Compound & Space group & Functional & Maximum plasma energy ħω_p [eV] \\
\hline
Ag2Ir5ZnB2 & P4/mbm & ML-DFT-r2SCAN & 6.66 \\
Fe2SbMoP2 & P42 & ML-DFT-r2SCAN & 1.85 \\
YGe & Pnma & ML-DFT-r2SCAN & 5.35 \\
Fe3Co5 intermetallic & No. 123 & ML-DFT-r2SCAN & 7.05 \\
silver manganese indium telluride AgMnIn2Te4 & No. 42 & ML-r2SCAN+rVV10 & 2.57 \\
strontium yttrium platinum phosphide SrYPt2P2 & No. 164 & ML-DFT-r2SCAN & 5.06 \\
Co3Pd8In intermetallic & No. 1 & ML-DFT-r2SCAN & 4.38 \\
Pt7ZnBi2Ag2 & I4/mmm & ML-DFT-r2SCAN & 4.91 \\
Zr3Sc9NiMo5Ru & P21/m & ML-DFT-r2SCAN & 2.74 \\
barium copper silicide BaCu2Si & No. 194 & ML-DFT-r2SCAN & 5.09 \\
gallium tantalum oxide Ga2TaO3 & No. 14 & ML-DFT-r2SCAN & 5.31 \\
BaSiIn2Sn & No. 107 & ML-DFT-r2SCAN & 3.96 \\